Na3Ga2V3O12 (sodium gallium vanadium oxide) in Ia-3d was studied in ML-HSE06, where its predicted energy gap equals 4.86 eV.
Within ML-r²SCAN, Na4Al3Pt3O12Br in P-43n (remark: without LO-TO splitting) is found to have an ω_max(Γ) of 848 cm⁻¹.
Within ML-r²SCAN, Na6Ga5N7 (sodium gallium nitride) in R3m is found to have a bulk modulus B of 98 GPa.
Ta2HfSn intermetallic in Fm-3m was studied in ML-r²SCAN (remark: without LO-TO splitting), where its ω_max(Γ) equals 171 cm⁻¹.